compound	space group	case	functional	result
La₃Co₈Hf	R3m	v_Co migration, path: the easiest	ML-r²SCAN on a learned potential's paths	diffusion barrier 0.87 eV
RbLiBeTe₂	P1̄	for T = 300 K	ML-r²SCAN+rVV10	phonon thermal conductivity of the isotopically pure crystal 1.11 W/m·K